Estimates for ideal, clean interfaces

Crystal  Theory  Remark  Separation work [J m⁻²]
Nb(110) on Li2Se(111)  ML-r2SCAN+rVV10  this method failed a lab check: work of separation  0.7
Pnnm NiSb2(010) on P63/mcm Y5Ge3(10-10)  ML-r2SCAN+rVV10  -  2.1
CuS2(110) on KMgF3(110)  ML-r2SCAN+rVV10  this method failed a lab check: work of separation  0.6
BiInO3(110) on Ba2SnO4(001)  ML-r2SCAN+rVV10  -  0.8